ML-r2SCAN meta-GGA gives Cu₂CdSnTeS₃ [Cm, no. 8] (calculated at 300 K) a LTC along the c-axis of 4.2 W/mK. ML-r²SCAN+rVV10 predicts that Hf2Ag8Se7S [I-42m] (at 300 K) has a LTC along the c-axis of 0.38 W/mK. ML-r2SCAN meta-GGA gives LiNa2PdO2 [Pnnm] (at 300 K) a LTC along the c-axis of 3.9 W/mK. ML-r2SCAN meta-GGA predicts that Sc₃BeCrS₇ [P-1, no. 2] (calculated at 300 K) has a LTC along the c-axis of 4.8 W/mK. ML-r2SCAN meta-GGA gives SeO₃ [R-3c, no. 167] (calculated at 300 K) a LTC along the c-axis of 45 W/mK. ML-r2SCAN meta-GGA predicts that AgGaGeSe₄ [I-4, no. 82] (calculated at 300 K) has a LTC along the c-axis of 2.37 W/mK. ML-r²SCAN+U+rVV10 predicts that MgI₂ [P-3m1, no. 164] (calculated at 300 K) has a LTC along the c-axis of 0.68 W/mK. ML-r2SCAN meta-GGA predicts that RbNa2NiO2 [I4/mmm] (at 300 K) has a LTC along the c-axis of 1.97 W/mK. ML-r²SCAN+rVV10 gives ordered ZrSe₁.₅Te₀.₅ [P-3m1, no. 164] (calculated at 300 K) a LTC along the c-axis of 1.47 W/mK. ML-r²SCAN+U predicts that Mn₂MoSiO₆ [P1, no. 1] (calculated at 300 K) has a LTC along the c-axis of 5.5 W/mK. ML-r2SCAN meta-GGA predicts that Sr3MgNb2O9 [P-3m1] (at 300 K) has a LTC along the c-axis of 2.92 W/mK.